Surrogate-model predictions

ML-estimated HSE06 gives a complex of an Al-site vacancy and the Ni interstitial in θ-alumina (remark: shallow levels aren't counted) a trap level Et − Ev (2+/+) of 0.85 eV.

ML-HSE06 predicts that a complex of a La-for-Hf substitution and the Be interstitial in monoclinic hafnium oxide (space group P2_1/c, no. 14) has an association energy for (La_Hf–Be_i)²⁺ formed from La_Hf⁰ + Be_i²⁺ (energy released on pairing) of 0.29 eV.

estimated HSE06 predicts that a complex of a C-for-Zr substitution and a Zr-site vacancy in baddeleyite (zirconia) (remark: shallow levels aren't counted) has an acceptor ionization energy (0/−) of 1.8 eV.

surrogate HSE06 gives a complex of a B-for-C substitution and the N interstitial in 4H-silicon carbide (remark: shallow levels aren't counted) an acceptor ionization energy (0/−) of 2.34 eV.